Estimates, from a fitted model

For each compound: ML-estimated energy gap [eV]; ML-estimated Young's modulus [GPa]; ML-estimated Debye temperature [K]
neodymium lithium oxide NdLiO2, 5.08 136 416
cobalt zirconium oxide Co2ZrO4, 2.78 161 476
Si0.1Ge0.9F2, 5.02 23.8 211
Sm2KAsS7, 2.40 46.7 244
P63mc YCaSi4N7, 4.91 276 749
CrBaBO4, 2.87 125 431
Fd-3m Co2.5Fe0.5O4, 1.40 194 522
Pb0.87Ge0.13Se, 0.24 62 168
CdCsCO3F, 4.98 60 270
Eu3P2S8, 2.33 49.9 248
Ge4P4Ir, 1.44 183 432
aluminum indium copper selenide AlIn2Cu3Se6, 1.39 64 235
FeGeTe, 0.40 103 273
barium strontium silicide Ba0.62Sr0.38Si2, 1.22 79 329
indium gallium phosphide In0.17Ga0.83P, 2.25 123 409
R-3 Si2I2O3, 5.13 29.5 203